Compound & Space group & Theory & Average linear CTE at 300 K (r2SCAN) [ppm/K] \\
\hline
LaScC$_2$ & P2/m & ML-r²SCAN, quasi-harmonic to first order & 8 \\
Ti15In5C4N6 & P-62c & ML-r²SCAN, quasi-harmonic to first order & 8 \\